| crystal | symmetry | case | method | surface energy γ [J/m^2] |
|---|---|---|---|---|
| Mn2Mo3B3 | Ibam | (130) surface | ML-r²SCAN | 2.99 |